In₄RuAg₂Sr (R3̄m, no. 166)
functional: ML-r²SCAN
reflectance (λ = 550 nm): 51.2 %

AlYSi (Cmcm, no. 63)
functional: ML-r²SCAN
reflectance (λ = 550 nm): 53.1 %

Ga₄Zn₈Ca (I4/mmm, no. 139)
functional: ML-r²SCAN
reflectance (λ = 550 nm): 77.8 %

In₄Hg₂Ca₃ (C2/m, no. 12)
functional: ML-r²SCAN
reflectance (λ = 550 nm): 63.0 %

Ga₂Cr₆Ca₃Si₅ (Immm, no. 71)
functional: ML-r²SCAN
reflectance (λ = 550 nm): 47.3 %

SrMg2Au (Cmcm)
functional: ML-r²SCAN
reflectance (λ = 550 nm): 60.4 %

CeCo4B4-type erbium rhodium boride
functional: ML-r²SCAN
reflectance (λ = 550 nm): 51.7 %

Ni₃Cu₂S₄ (R3m, no. 160)
functional: ML-r2SCAN+rVV10
reflectance (λ = 550 nm): 47.2 %

In₃GeTe₉Au₇ (Cmmm, no. 65)
functional: ML-r²SCAN
reflectance (λ = 550 nm): 45.6 %

Pd₂₄Al₅Mn₆Ti₂Ca (P4/mmm, no. 123)
functional: ML-r²SCAN
reflectance (λ = 550 nm): 59.6 %

S₂Cu₄TeGe₃ (P4̄m2, no. 115)
functional: ML-r²SCAN
reflectance (λ = 550 nm): 39.8 %

Rh₄Pt₃P₄ (Immm, no. 71)
functional: ML-r²SCAN
reflectance (λ = 550 nm): 49.7 %

Sn₄ZnAu₃Sr₂ (P2/c, no. 13)
functional: ML-r²SCAN
reflectance (λ = 550 nm): 51.0 %

La2Sc3Ni2Sb3Au19 (Fmm2)
functional: ML-r²SCAN
reflectance (λ = 550 nm): 55.3 %

AlTa4Te4Se4 (F-43m)
functional: ML-r2SCAN+rVV10
reflectance (λ = 550 nm): 32.4 %

Sn₃MnY₃ (C2/m, no. 12)
functional: ML-r²SCAN
reflectance (λ = 550 nm): 45.7 %

Sc₂GeZn₅ (Amm2, no. 38)
functional: ML-r²SCAN
reflectance (λ = 550 nm): 56.5 %

SnZnPr (P6₃/mmc, no. 194)
functional: ML-r²SCAN
reflectance (λ = 550 nm): 47.8 %

Ca8Pd2Au3 (Fm-3m)
functional: ML-r²SCAN
reflectance (λ = 550 nm): 69.8 %

Mg2Ga3Zn (Cmmm)
functional: ML-r²SCAN
reflectance (λ = 550 nm): 82.4 %

Co₃MnSc₂N₂ (I4₁/amd, no. 141)
functional: ML-r²SCAN
reflectance (λ = 550 nm): 47.3 %

RhRu4V (P-3m1)
functional: ML-r²SCAN
reflectance (λ = 550 nm): 73.6 %

Al₃ZrSr (Pm3̄m, no. 221)
functional: ML-r²SCAN
reflectance (λ = 550 nm): 50.7 %

Nb₄ZrS₈ (P6₃/mmc, no. 194)
functional: ML-r²SCAN
reflectance (λ = 550 nm): 38.5 %

PtRhNiCr (Pmmm, no. 47)
functional: ML-r²SCAN
reflectance (λ = 550 nm): 66.6 %

Zn₉Ag₂Ca (I4₁/amd, no. 141)
functional: ML-r²SCAN
reflectance (λ = 550 nm): 69.3 %

Cu₅Ca₅S₂F₈ (R3m, no. 160)
functional: ML-r²SCAN
reflectance (λ = 550 nm): 17.0 %

Pd₃Ta₂Sb (R3̄m, no. 166)
functional: ML-r²SCAN
reflectance (λ = 550 nm): 52.8 %

Ga₂AgRuSc₄ (R3̄m, no. 166)
functional: ML-r²SCAN
reflectance (λ = 550 nm): 44.7 %

Au₄Y₃ (I4/mmm, no. 139)
functional: ML-r2SCAN+rVV10
reflectance (λ = 550 nm): 47.9 %

PtIrSi₂ (Pmn2₁, no. 31)
functional: ML-r²SCAN
reflectance (λ = 550 nm): 42.7 %

Zn₈Sc₃Ho (P3m1, no. 156)
functional: ML-r²SCAN
reflectance (λ = 550 nm): 53.9 %